ML estimates for materials that may not exist

We ran ML-DFT-r2SCAN on MgRhAl4 (Pmma) and found that its interband ε2 (1.5 eV) is 31.8.